Output of a DFT surrogate for materials that may not exist:

## tetragonal Ba2Fe6CuNi15Ag in I41/a
ML-r2SCAN results
plasma frequency ω_p: 3.1 eV

## orthorhombic Zr3Fe4Ge2Al2 in Pmm2
ML-r2SCAN results
plasma frequency ω_p: 1.9 eV